Surrogate-model predictions

With ML-HSE06, we obtain for interstitial Co next to the Si monovacancy in diamond cubic Si a binding energy associated with v_Si(0) + Co_i(+1) → v_Si–Co_i(+1) of 1.15 eV.

Calculations on a complex of As substituting for Al and Ca on the Al site in 2H-AlN with ML-predicted HSE06 yield a binding energy (positive if they attract) (As_Al(+2) + Ca_Al(0) → As_Al–Ca_Al(+2)) of 0.49 eV.

With estimated HSE06, we obtain for a single Cr interstitial and the Mo_Hf substitutional defect side by side in monoclinic HfO2 a E_B (neutral) of 0.61 eV.

Calculations on a cobalt atom at an interstitial site next to a nickel interstitial in wurtzite GaN [P63mc] with ML-predicted HSE06 yield a binding energy with pair and constituents neutral of 0.32 eV.

Calculations on Hf occupying one La site and Hf at a site normally held by La side by side in A-type La2O3 with surrogate HSE06 yield a binding energy (positive if they attract) (between neutral defects) of 0.53 eV.

With ML-predicted HSE06, we obtain for the Ga_O-Ga_Zr complex in monoclinic ZrO2 a fixed-charge binding energy for Ga_O(-2) + Ga_Zr(-1) → Ga_O–Ga_Zr(-3) of 0.67 eV.

With ML-estimated HSE06, we obtain for Na at a site normally held by Zr as a nearest neighbour of Ca at a site normally held by Si in zircon, ZrSiO4 an energy lowering upon pairing, Ca_Si(-2) + Na_Zr(-3) → Ca_Si–Na_Zr(-5) of -1.7 eV.

With ML-predicted HSE06, we obtain for one P atom in place of a host Si atom directly beside Ag on the Si sublattice in zinc-blende SiGe [F-43m] (an ordered alloy) a binding energy (positive if they attract) (Ag_Si(0) + P_Si(+1) → Ag_Si–P_Si(+1)) of 0.17 eV.

Calculations on Fe at a Zn site next to Y in place of one Zn atom in zinc-blende ZnS [F-43m] with estimated HSE06 yield an energy released by the reaction Fe_Zn(0) + Y_Zn(-1) → Fe_Zn–Y_Zn(-1) of 0.37 eV.

With ML-HSE06, we obtain for S at a P site next to a C_i interstitial in zinc-blende GaP [F-43m] a binding energy (Fermi level at the conduction band's bottom) of 1.42 eV.

With surrogate HSE06, we obtain for beryllium on the yttrium site beside arsenic in place of one oxygen atom in bixbyite Y2O3 a binding energy (positive if they attract) (As_O(-1) + Be_Y(-1) → As_O–Be_Y(-2)) of 0.93 eV.

Calculations on the first-neighbour pair formed by an extra Ni atom between lattice sites and Zn substituting for Ga in monoclinic Ga2O3 with ML-predicted HSE06 yield a binding energy (Fermi level at the conduction band's bottom) of 0.39 eV.